Surrogate-model predictions

a cubic LaCd (111)/cubic ScSe (100) stack was studied in surrogate r²SCAN+rVV10, where its work of separation equals 1.07 J/m².